W3N/a-HfO2 / ML-DFT (r2SCAN) (remark: a learned potential made the glass; this method failed a lab check) / EWF: 3.9 eV
P4/n SrBr2(001) on Pca21 HfO2(100) / ML-r2SCAN+rVV10 with HSE06 band edges / valence band offset Ev(film) − Ev(substrate): 1.2 eV
FeCo6Ni3 (space group P4/mmm) / ML-DFT (r2SCAN) / predicted band-gap energy: 0.0 eV
ScPd2Ga/InAs(110) contact / ML-r2SCAN with HSE06 band edges (remark: this method failed a lab check) / Schottky barrier to the conduction band: -0.6 eV
Ca3Mg2Cu6Si4 (calcium magnesium copper silicide) (space group Pmm2) / ML-DFT (r2SCAN) / heat of formation: -0.3 eV atom⁻¹
Pb2MoTaO6 (lead molybdenum tantalum oxide) (space group Immm) / ML-r2SCAN+U / mh: 1.6 m₀
Dy6Mn23 (space group Fm-3m) / ML-DFT (r2SCAN) / plasma frequency: 1.5 eV
Na4SiSeO6 (space group Fmmm) / ML-r2SCAN+rVV10 / B0: 70 GPa
Hf3PbO8 (hafnium lead oxide) (space group I-42m), Gd_Hf defect, in the growth that favours it most / ML-r2SCAN with HSE06 band edges (remark: further charges may be stable) / formation energy ΔEf with the Fermi level at the center of the bandgap: 0.5 eV
Ti4S3N (space group P-42_1m) / ML-DFT (r2SCAN) / ρ(300 K): 106 μΩ-cm
Ca2NiTeO6 (space group Fm-3m), (100) surface plane, from the bulk band edges / ML-hybrid DFT (HSE06) / E_vac − E_VBM: 5.7 eV
Ga2AsSb covered by a-AlHoO3 / ML-r2SCAN with hybrid band edges (remark: a learned potential made the glass; this method failed a lab check; 4f levels left out) / CBO (insulator minus the semiconductor): 2.6 eV
TlCoTiS3 (thallium cobalt titanium sulfide) (space group P2_1/m) / ML-DFT (r2SCAN) / heat of formation: -1.0 eV atom⁻¹
Li2Mo2O7 (lithium molybdenum oxide) (space group C2/c) / ML-DFT (r2SCAN) / mh: 10 m₀
Dy2Sc6Te18As2P7 (space group Cmmm), Va_P migration, path: the easiest / ML-r2SCAN on a learned potential's paths / diffusion barrier: 1.3 eV
amorphous Al76Ta24 oxide / an ML model of a learned potential / mass density (ρ): 4.5 g cm⁻³
Er3MgAlH8 (erbium magnesium aluminum hydride) (space group P1) / ML-DFT (r2SCAN) (remark: 4f levels left out) / predicted band-gap energy: 0.0 eV
C-ended MoC(0001)/Bi(0001) interface / ML-r2SCAN+rVV10 (remark: this method failed a lab check) / work of separation: 1.6 J m-2
AlIn2B3P6 (space group P21/c) / ML-DFT (r2SCAN) / B0: 97 GPa
Pb3Te/a-HfSiO4 / ML-DFT (r2SCAN) (remark: a learned potential made the glass; this method failed a lab check) / EWF: 4.2 eV
W7GeB4 (space group P4/nmm) / ML-r2SCAN, from the Fermi surface / mean intraband plasma frequency: 4.4 eV
Ti3GeC2 (space group P63/mmc), (10-10) surface / ML-RPBE / *CO adsorption energy ΔE from RPBE: -0.9 eV
junction between In0.4375Ga0.5625P0.875Sb0.125 and GaAs, coherently strained to (001)-oriented GaAs / ML-HSE06 + SOC (remark: this method failed a lab check) / valence band offset Ev(first layer) − Ev(second layer): -0.1 eV
In0.125Ga0.875As0.8125P0.1875/In0.25Al0.125Ga0.625As0.875Sb0.125 on Si0.955Ge0.045(110) / ML-HSE06 + SOC (remark: this method failed a lab check) / conduction band offset Ec(second layer) − Ec(first layer): -0.2 eV
SrPbO2 (strontium lead oxide) (space group C2/c) / ML-DFT (r2SCAN) / static εr: 18
Cs2Cu3Ag3Te4 (cesium copper silver telluride) (space group P-1), (10-1) surface plane / ML-r2SCAN+rVV10 / E_vac − E_VBM: 3.7 eV
Ba2Mg(BO3)2 (space group R-3m), Zr_B defect, in the growth that favours it most / ML-r2SCAN with HSE06 band edges (remark: further charges may be stable) / formation energy ΔEf with the Fermi level at the center of the bandgap: 2.1 eV
non-crystalline Ge–Sb–Se–S (40 at.% Ge, 20 at.% Sb, 21 at.% Se and 19 at.% S) / ML-r2SCAN with HSE06's shift (remark: a learned potential made the glass; this method failed a lab check) / predicted Tauc gap: 0.6 eV
Cs3YBiSb (cesium yttrium bismuth antimonide) (space group Pccm), (010) surface plane, from the bulk band edges / ML-hybrid DFT (HSE06) / E_vac − E_VBM: 2.1 eV
Ba2Ge (barium germanide) (space group Fm-3m) / ML-DFT (r2SCAN) / mh: 0.9 m₀
LiAc2MnO6 (space group Fm-3m), (331) surface / ML-r2SCAN+U / surface energy: 1.0 J m-2
amorphous Al37Sm35Si28 oxide / an ML model of a learned potential / mass density (ρ): 4.1 g cm⁻³